Si(111) contacted by HfRh₃, with Ca segregation by ML-r²SCAN with HSE06 band edges (remark: this method failed a lab check) -> Ec − EF at the interface 0.6 eV